# Approximate values from a learned model for materials that may not exist (not calculations)

monolayer BiOCl on IrO2(110); ML-r²SCAN+rVV10; unrelaxed work of separation: 0.82 J/m²
In (101) contact to monolayer PtSe2; ML-r²SCAN+rVV10; unrelaxed work of separation: 0.56 J/m²
Co (0001) contact to monolayer SnSe2; ML-r²SCAN+rVV10; unrelaxed work of separation: 3.30 J/m²
Ni (100) contact to monolayer arsenene; ML-r²SCAN+rVV10; unrelaxed work of separation: 2.05 J/m²
PtTe contact to monolayer arsenene; ML-r²SCAN+rVV10; unrelaxed work of separation: 0.32 J/m²
monolayer BiOCl on Cu(100); ML-r²SCAN+rVV10; unrelaxed work of separation: 0.47 J/m²
monolayer ZrS3 on Pt(100); ML-r²SCAN+rVV10; unrelaxed work of separation: 2.35 J/m²
HfSiS contact to monolayer GaTe; ML-r²SCAN+rVV10; unrelaxed work of separation: 0.29 J/m²
monolayer SnO on Pt(100); ML-r²SCAN+rVV10; unrelaxed work of separation: 2.82 J/m²
Hf (0001) contact to monolayer HfS2; ML-r²SCAN+rVV10; unrelaxed work of separation: 2.71 J/m²
monolayer MoS2 on Mo(111); ML-r²SCAN+rVV10; unrelaxed work of separation: 2.12 J/m²
Pd (110) contact to monolayer GeSe; ML-r²SCAN+rVV10; unrelaxed work of separation: 3.49 J/m²
Sc (10-10) contact to monolayer α-In2Se3 (octahedral In down); ML-r²SCAN+rVV10; unrelaxed work of separation: 6.60 J/m²
PdTe2 contact to monolayer Bi2Se3; ML-r²SCAN+rVV10; unrelaxed work of separation: 0.30 J/m²
Cr (100) contact to monolayer InSe; ML-r²SCAN+rVV10; unrelaxed work of separation: 5.02 J/m²
VN (100) contact to monolayer GaTe; ML-r²SCAN+rVV10; unrelaxed work of separation: 0.40 J/m²
Au (110) contact to monolayer PtS2; ML-r²SCAN+rVV10; unrelaxed work of separation: 0.92 J/m²
CoSi2 (111) contact to monolayer MoSe2; ML-r²SCAN+rVV10; unrelaxed work of separation: 0.40 J/m²
monolayer SnO on Cu(110); ML-r²SCAN+rVV10; unrelaxed work of separation: 1.23 J/m²
Ga (010) contact to monolayer GaSe; ML-r²SCAN+rVV10; unrelaxed work of separation: 0.27 J/m²
As (01-12) contact to monolayer Bi2Se3; ML-r²SCAN+rVV10; unrelaxed work of separation: 0.33 J/m²
Ru (11-20) contact to monolayer Sb2Te3; ML-r²SCAN+rVV10; unrelaxed work of separation: 4.24 J/m²
monolayer SnS on IrO2(110); ML-r²SCAN+rVV10; unrelaxed work of separation: 2.58 J/m²
monolayer ZrSe2 on ZrTe2; ML-r²SCAN+rVV10; unrelaxed work of separation: 0.25 J/m²
Ni (111) contact to monolayer arsenene; ML-r²SCAN+rVV10; unrelaxed work of separation: 1.70 J/m²
monolayer ZrSe2 on ZrSiTe; ML-r²SCAN+rVV10; unrelaxed work of separation: 0.27 J/m²
monolayer Sb2Te3 on NiAl(110); ML-r²SCAN+rVV10; unrelaxed work of separation: 1.02 J/m²
MoSi2 (110) contact to monolayer Sb2Te3; ML-r²SCAN+rVV10; unrelaxed work of separation: 1.23 J/m²
Sb (0001) contact to monolayer WS2; ML-r²SCAN+rVV10; unrelaxed work of separation: 0.25 J/m²
HfN (100) contact to monolayer GeSe; ML-r²SCAN+rVV10; unrelaxed work of separation: 1.68 J/m²
HfSiS contact to monolayer SnS; ML-r²SCAN+rVV10; unrelaxed work of separation: 0.35 J/m²
Mg (0001) contact to monolayer ZrSe3; ML-r²SCAN+rVV10; unrelaxed work of separation: 1.63 J/m²